crystal & symmetry & theory & remark & highest zone-center phonon [cm-1] \\
\hline
Sr2Mg2O2SeS & #156 & ML-r²SCAN & without LO-TO splitting & 599 \\